Machine-learning estimates, not calculations

[ML-DFT-HSE06] diamond cubic Si, Co(i)–S(Si) center: pair binding energy (positive means attraction) for (S(Si)-Co(i))⁰ from S(Si)⁰ + Co(i)⁰ = 0.98 eV